Q: What does ML-DFT (r2SCAN) give for Tb3SrO [Pm-3m]?
A: The bulk modulus is 51.1 GPa.

Q: What does ML-DFT (r2SCAN) give for ordered Cs1.5Rb1.5GePdO4 [P1, #1]?
A: The bulk modulus is 28.4 GPa.

Q: What does ML-DFT (r2SCAN) give for Ta6Cu3P8 [R-3m]?
A: The bulk modulus is 169 GPa.

Task: estimate the ML-DFT (r2SCAN) result for BaCo2Al5 [Immm, #71].
Answer: bulk modulus 64 GPa

Task: estimate the ML-DFT (r2SCAN) result for Sc3Au4Ga7 [C2/m, #12].
Answer: bulk modulus 107 GPa

Q: What does ML-r2SCAN+U give for LiSrCr(PO4)2 [C2/c, #15]?
A: The bulk modulus is 91 GPa.

Task: estimate the ML-DFT (r2SCAN) result for TiSn2O6 [Pbcn, #60].
Answer: bulk modulus 203 GPa

Task: estimate the ML-DFT (r2SCAN) result for ZnPdAs2 [Cmcm, #63].
Answer: bulk modulus 97 GPa